# ML estimates for known or invented materials (not calculations)

Formula  Symmetry  System  Functional  Remark  Result
amorphous Si0.6Ga0.4O1.1N0.47 on GaN  -  -  ML-r²SCAN with hybrid band edges  a learned potential made the glass; this method failed a lab check  conduction band offset (Si₀.₆Ga₀.₄O₁.₁N₀.₄₇ relative to GaN) 2.1 eV
Al₇₉Co₄B₁₇ metallic glass  -  -  ML-r2SCAN meta-GGA  a learned potential made the glass; the modulus is about 15% above a fully relaxed glass's  E 103 GPa
Sn3O2  Cmme  -  ML-r²SCAN+rVV10  -  plasma energy 3.4 eV
junction between InAs and InAsP (P content 62.5%), pseudomorphic on InP(001)  -  -  ML-HSE06 with spin–orbit coupling  this method failed a lab check  valence band offset (InAs relative to InAs₀.₃₇₅P₀.₆₂₅) 0.3 eV
tetragonal InY₂SbC₄  P4/m  -  ML-DFT (PBEsol)  -  room-temperature resistivity 26 uOhm cm
rhombohedral WLu₆O₁₂  R-3  native Lu interstitial, in the growth regime where the defect forms most readily  ML-r²SCAN with HSE06 band edges  further charges may be stable  formation energy with the Fermi level at midgap 1.8 eV
ScPd on α-Ga2O3(0001)  -  -  ML-r²SCAN with HSE06 band edges  this method failed a lab check  electron Schottky barrier 0.0 eV
triclinic Ni₁₉FeGd₆Te₃O₃₅  P1  -  ML-HSE06 hybrid DFT  -  E_f -1.7 eV/atom
hexagonal Mg(0001)/rhombohedral InF₃(0001)  -  -  ML-r²SCAN+rVV10 with HSE06 band edges  this method failed a lab check  electron Schottky barrier -0.1 eV
Zr₂Si/AlGaAs₂(110) interface  -  -  ML-r2SCAN meta-GGA  -  interface energy E_int 0.6 J/m²
tetragonal Bi₄Ba₂As₂P(114)  I-4m2  -  an ML model of the study of adsorption in HSE06+D4 (starting from r²SCAN's structures)  -  CO adsorption energy (HSE06+D4) -0.5 eV
monoclinic Tl₄Ge₅O₁₂  C2/c  -  ML-r2SCAN meta-GGA  -  effective mass (holes) 4 m₀